Surrogate-model predictions for possibly hypothetical materials (not calculations)

1. yavapaiite-type GeO8P2Sr [No. 12], (113)-oriented surface, from the bulk band edges: ML-HSE06 ionization energy 9.17 eV
2. TiO2 [Pa-3], (210) surface: an ML model of the study of adsorption in HSE06+D4 (starting from r2SCAN's structures) E_ads of CO (HSE06+D4) -0.45 eV
3. 6H-SiC(0001)/HfH2 interface: ML-r2SCAN with HSE06 band edges (remark: this method failed a lab check) E_c − E_F at the interface 0.92 eV
4. Ge6K2O26Tb8 [No. 147]: ML-r2SCAN ΔE_f -2.85 eV/atom
5. P6_3/mmc VP(10-10) on I-42d MgGeP2(001): ML-r2SCAN+rVV10 (remark: this method failed a lab check) separation work 1.74 J/m²
6. ordered Mg0.5Zn0.25Cd0.25Se [No. 121], (102)-oriented surface: ML-r2SCAN ionization energy 6.22 eV
7. glassy Fe45Si24B12P19: ML-r2SCAN (remark: a learned potential made the glass) E_form -0.02 eV/atom
8. glassy Si0.91Mg0.09O1.461N0.299: ML-r2SCAN (remark: a learned potential made the glass) E_form -2.53 eV/atom
9. Ra3Fe6Si4Ge12O43 [P-1]: ML-r2SCAN (remark: without LO-TO splitting) highest-frequency Γ mode without LO–TO splitting 1016 cm^-1
10. InP0.75As0.25/Zn0.3125Hg0.6875S grown on InP(110): ML-HSE06+SOC (remark: this method failed a lab check) conduction band lineup (Hg0.6875Zn0.3125S measured from InAs0.25P0.75) -0.68 eV
11. PdPt31S32 (palladium platinum sulfide) [No. 71]: ML-r2SCAN electron band mass 1.08 m_0
12. Zn3Ag2Ge9 (zinc silver germanide) [No. 59], neutral vacant Ge site, Ge-rich chemical potentials: ML-r2SCAN ΔE_f 0.98 eV
13. BeLaN4NdSi [No. 121], (110)-oriented surface: ML-r2SCAN E_surf 1.42 J/m²
14. AcAs2LaMn2O12 [No. 174]: ML-r2SCAN (remark: without LO-TO splitting) highest-frequency Γ mode without LO–TO splitting 802 cm^-1
15. Y4HoVSi2O13 [P-1]: ML-HSE06 ε_∞ 3.55
16. CdTa2O6 [P-31m]: ML-r2SCAN (remark: without LO-TO splitting) highest-frequency Γ mode without LO–TO splitting 778 cm^-1